NiRh5Sn6 [Immm] by ML-r²SCAN -> estimated band gap 0.00 eV
Rh2ZnGe [P-6] by ML-r²SCAN+rVV10 -> estimated band gap 0.00 eV
SrNb2As2 [I4/mmm] by ML-r²SCAN+rVV10 -> estimated band gap 0.00 eV
Cu2Bi3Se6 [Cmc21] by ML-r²SCAN -> estimated band gap 0.00 eV
Os4Co [I4/mmm] by ML-r²SCAN+rVV10 -> estimated band gap 0.00 eV
Y42Th6Sb7AsH16 [Cmce] by ML-r²SCAN -> estimated band gap 0.00 eV
Ca12Bi7Ge12PO48 [R-3] by ML-r²SCANh -> estimated band gap 3.23 eV
GeMoO4 [P21212] by ML-r²SCAN+U -> estimated band gap 1.17 eV
Pt(HF2)F4 [C2/m] by ML-r²SCAN+rVV10 -> estimated band gap 0.47 eV
Ag2Nb2S5 [P-3m1] by ML-r²SCAN+rVV10 -> estimated band gap 0.00 eV
CuHfTaTe5 [P42/mmc] by ML-r²SCAN+rVV10 -> estimated band gap 0.00 eV
NpAl12Zn10Co2Au2 [P-1] by ML-r²SCAN -> estimated band gap 0.00 eV
InMoO4(O2) [Imm2] by ML-r²SCAN+rVV10 -> estimated band gap 1.87 eV
Ag6ClF5 [C2/m] by ML-r²SCAN -> estimated band gap 0.37 eV
BaRu11Al [C2/m] by ML-r²SCAN -> estimated band gap 0.00 eV
WFeBi2 [P4/nmm] by ML-r²SCAN+rVV10 -> estimated band gap 0.00 eV